Estimates, from a fitted model

Columns: ML-estimated Debye θ [K]; ML-estimated polycrystalline shear modulus [GPa]; ML-estimated bulk modulus [GPa]; ML-estimated volume per atom [Å³]; ML-estimated Young's modulus [GPa]
Ca₂Sn₃(AsO)₂ (No. 139) | 230 29.8 51 21.4 75
Pr₁.₉₅SiLa₀.₀₅CN₂O₄ | 400 45.1 98 13.57 114
Dy₃Zn₆Pb₄O₁₂ | 270 37.2 96 14.88 98
La0.01Ce0.99In7Pt2 | 190 33.0 81 23.0 90
Ti₂.₁₇Zr₂.₈₃Sn₃ | 320 59 107 20.9 153
OTeAu (No. 194) | 170 19.8 50 19.78 51
Er₂Zr₂O₇ | 510 93 171 12.96 234
KTeMg | 190 12.1 22.3 32.9 29.9
YbGa₀.₉₅Ni₀.₀₅ | 220 29.2 57 23.1 75
PCo2B2 | 600 120 219 9.11 306
Tb₂InGeTe₉ | 180 18.1 34.7 31.1 46.1
Nd₀.₈₅Ce₀.₁₅ | 150 15.6 30.7 34.1 40.4
KMnS₄ | 230 10.8 20.0 24.7 27.1
MnNi₂P | 350 58 164 11.48 156
EuLu₃Ga₁₂Ag₃Au₂ | 250 40.7 91 18.60 107
Ti0.1N0.9 | 300 11.4 16.9 14.40 29.5
LuSb₂Ag | 210 30.5 72 23.4 82
CsZn₂BBr₂O₃ (No. 155) | 190 12.2 25.9 24.0 32.1
NbN0.9408As0.0392 | 440 157 291 10.72 389
Co₈V (No. 139) | 480 91 182 11.23 240
SrLi₃Ca₃Mg₂As₅ | 350 37.3 46.7 22.5 86
Nd₂Ho₃Sb₄ | 220 36.6 68 28.4 93
CdSi₀.₂Sn₀.₈As₂ | 230 26.7 63 26.8 67
Cd₃HgTe₄ | 150 14.4 39.8 33.5 38.6
Nb2VMo | 310 50.1 194 16.36 138
Cd₂ScAg₀.₂₅Cu₀.₇₅Te₄ | 160 13.6 38.8 30.6 37.0
Gd₀.₃₄Y₀.₆₆PtMg | 220 31.0 86 21.1 84
YAl₂Co₅ | 420 65 140 13.69 175
V₅Se₄ (No. 87) | 330 49.8 84 16.34 123
TbNi₂As₂ | 310 54 112 15.69 144
ClW₂O₆ | 290 36.9 70 15.56 93
Na₂V₂CoO₇ | 390 25.2 61 13.25 65